| Compound | Theory | Remark | Predicted Tauc gap [eV] |
|---|---|---|---|
| amorphous La48Al34Ta18 oxide | ML-r2SCAN with HSE06's shift | a learned potential made the glass; this method failed a lab check | 5.33 |
| glassy Ga2O3-HfO2-GeO2 (molar ratio 62.6:29.3:8.1) | ML-r2SCAN with HSE06's shift | a learned potential made the glass; this method failed a lab check | 3.94 |
| glassy La0.62Al0.38O0.57N0.62 | ML-r2SCAN with HSE06's shift | a learned potential made the glass; this method failed a lab check | 3.08 |
| glassy HfO2–Al2O3 (71 mol% HfO2, 29 mol% Al2O3) | ML-r2SCAN with HSE06's shift | a learned potential made the glass; this method failed a lab check | 5.70 |